Estimates for ideal, clean interfaces

Task: estimate the surrogate r2SCAN+rVV10 result for a MnPd(110) (P4/mmm)/Tb(0001) (P6_3/mmc) stack.
Answer: work of separation W_sep 3.3 J/m2

Q: What does surrogate r2SCAN+rVV10 give for a Ti2InN(0001) (P6_3/mmc)/Zr2Si(211) (I4/mcm) stack?
A: The work of separation W_sep is 4 J/m2.

Q: What does surrogate r2SCAN+rVV10 give for an Y3Ge4(001) (Cmcm)/NiS(11-20) (R3m) stack?
A: The work of separation W_sep is 2.1 J/m2.

Task: estimate the surrogate r2SCAN+rVV10 result for a NbP(101) (I4_1md)/RuO2(110) (P4_2/mnm) stack.
Answer: work of separation W_sep 2.8 J/m2

Q: What does surrogate r2SCAN+rVV10 give for a K3Sb(0001) (P6_3/mmc)/InGaO3(0001) (P6_3/mmc) stack?
A: The work of separation W_sep is 1.2 J/m2.

Task: estimate the surrogate r2SCAN+rVV10 result for an Au(111) (Fm-3m)/SrBiO3(011) (P2_1/c) stack (remark: this method failed a lab check: work of separation).
Answer: work of separation W_sep 0.9 J/m2

Q: What does surrogate r2SCAN+rVV10 give for a Sc5Si3(0001) (P6_3/mcm)/NiAl(110) (Pm-3m) stack?
A: The work of separation W_sep is 2.6 J/m2.

Q: What does surrogate r2SCAN+rVV10 give for a MoTe2(001) (P2_1/m)/MgV2O6(001) (C2/m) stack (remark: this method failed a lab check: work of separation)?
A: The work of separation W_sep is 0.2 J/m2.

Task: estimate the surrogate r2SCAN+rVV10 result for a ThSe(100) (Fm-3m)/Zr3Te(100) (I-4) stack.
Answer: work of separation W_sep 1.8 J/m2

Task: estimate the surrogate r2SCAN+rVV10 result for I4/mmm NbPd3(001) on R-3 YI3(0001) (remark: this method failed a lab check: work of separation).
Answer: work of separation W_sep 0.7 J/m2

Task: estimate the surrogate r2SCAN+rVV10 result for the ilmenite-type ZnTiO3(10−14)–Ba(110) interface (remark: this method failed a lab check: a work of adhesion's change between two substrates).
Answer: work of separation W_sep 1.5 J/m2

Task: estimate the surrogate r2SCAN+rVV10 result for a CoSn2(110) (I4/mcm)/GeO2(101) (P4_2/mnm) stack (remark: this method failed a lab check: work of separation).
Answer: work of separation W_sep 1.1 J/m2